# Neural-network predictions for known or invented materials (not calculations)

[ML-r²SCAN] tetragonal LaTlO (1 0 0) surface (space group P4/nmm): specific surface energy = 0.63 J/m²
[ML-HSE06 with spin–orbit coupling] AlxGa1−xAs (x = 0.5)/Si1−xGex (x = 0.625) heterojunction, coherently strained to (001)-oriented GaAs (remark: this method failed a lab check): conduction band discontinuity ΔE_c (positive if higher in Si0.375Ge0.625) = -0.39 eV